ML-r2SCAN+rVV10 gives melt-quenched amorphous Al₀.₈₁Si₀.₁₆Ba₀.₀₃O₁.₅₇ (remark: a learned potential made the glass) a formation energy of -3.18 eV atom⁻¹.
ML-r2SCAN+rVV10 predicts that melt-quenched amorphous Zn₀.₄₁Ga₀.₃₁Ge₀.₁₉In₀.₀₉O₁.₃₉ (remark: a learned potential made the glass) has a formation energy of -1.77 eV atom⁻¹.
ML-r2SCAN+rVV10 predicts that amorphous Si91Se9 oxide (remark: a learned potential made the glass) has a formation energy of -2.85 eV atom⁻¹.
ML-r2SCAN+rVV10 predicts that melt-quenched amorphous Ge₀.₂₆Sb₀.₄Se₀.₃₄ (remark: a learned potential made the glass) has a formation energy of -0.02 eV atom⁻¹.
ML-r2SCAN+rVV10 gives melt-quenched amorphous La₀.₁₅C₀.₈₅ (3.100 g/cc) (remark: a learned potential made the glass) a formation energy of 0.34 eV atom⁻¹.
ML-r2SCAN+rVV10 predicts that melt-quenched amorphous Zr₀.₈Si₀.₂O₂ (remark: a learned potential made the glass) has a formation energy of -3.51 eV atom⁻¹.
ML-r2SCAN+rVV10 gives melt-quenched amorphous lanthanum aluminum oxynitride (Al/(La+Al) = 0.25, N/(N+O) = 0.64) (remark: a learned potential made the glass) a formation energy of -2.18 eV atom⁻¹.
ML-r2SCAN meta-GGA predicts that amorphous Co79Zr21 (remark: a learned potential made the glass) has a formation energy of -0.04 eV atom⁻¹.
ML-r2SCAN+rVV10 gives melt-quenched amorphous W₀.₂₁Ga₀.₀₉As₀.₃₄Se₀.₃₆ (remark: a learned potential made the glass) a formation energy of -0.26 eV atom⁻¹.
ML-r2SCAN+rVV10 predicts that melt-quenched amorphous In₀.₃₉Sn₀.₂₆W₀.₂₄Ge₀.₁₁O₂.₀₄ (remark: a learned potential made the glass) has a formation energy of -1.91 eV atom⁻¹.
ML-r2SCAN+rVV10 gives amorphous Ag6Te88S6 (remark: a learned potential made the glass) a formation energy of 0.11 eV atom⁻¹.
ML-r2SCAN+rVV10 predicts that melt-quenched amorphous Ba₀.₂₇Te₀.₄₄Se₀.₂₉ (remark: a learned potential made the glass) has a formation energy of -0.77 eV atom⁻¹.
ML-r2SCAN+rVV10 gives melt-quenched amorphous In₀.₅₁Al₀.₂₄Si₀.₁₉Zn₀.₀₆O₁.₅₇ (remark: a learned potential made the glass) a formation energy of -2.36 eV atom⁻¹.
ML-r2SCAN+rVV10 gives melt-quenched amorphous Ge₀.₁₈Sb₀.₃₈Te₀.₄₄ (remark: a learned potential made the glass) a formation energy of 0.06 eV atom⁻¹.
ML-r2SCAN+rVV10 gives amorphous Co83Ga10Ge7 oxide (remark: a learned potential made the glass) a formation energy of -1.67 eV atom⁻¹.
ML-r2SCAN+rVV10 gives melt-quenched amorphous Sn₀.₁As₀.₅₈Sb₀.₀₈Se₀.₂₄ (remark: a learned potential made the glass) a formation energy of 0.00 eV atom⁻¹.
ML-r2SCAN+rVV10 predicts that melt-quenched amorphous In₀.₇₅Zn₀.₁₈Hf₀.₀₇O₁.₄₅ (remark: a learned potential made the glass) has a formation energy of -1.91 eV atom⁻¹.
ML-r2SCAN meta-GGA predicts that a-Nb₀.₆₅Ta₀.₂₂Cr₀.₁₃ (remark: a learned potential made the glass) has a formation energy of 0.24 eV atom⁻¹.
ML-r2SCAN+rVV10 gives amorphous Y67Zr24Hf9 oxide (remark: a learned potential made the glass) a formation energy of -3.77 eV atom⁻¹.
ML-r2SCAN+rVV10 gives amorphous La14Se55S31 (remark: a learned potential made the glass) a formation energy of -0.40 eV atom⁻¹.
ML-r2SCAN+rVV10 gives amorphous As26Ga14Ca60 (remark: a learned potential made the glass) a formation energy of -0.68 eV atom⁻¹.
ML-r2SCAN+rVV10 gives melt-quenched amorphous carbon-hydrogen (85 at.% C and 15 at.% H, 3.036 g/cc) (remark: a learned potential made the glass) a formation energy of 0.52 eV atom⁻¹.
ML-r2SCAN+rVV10 predicts that melt-quenched amorphous Hf₀.₇₈Si₀.₂₂O₂ (remark: a learned potential made the glass) has a formation energy of -3.54 eV atom⁻¹.
ML-r2SCAN+rVV10 predicts that amorphous Ta51Y49 oxide (remark: a learned potential made the glass) has a formation energy of -3.46 eV atom⁻¹.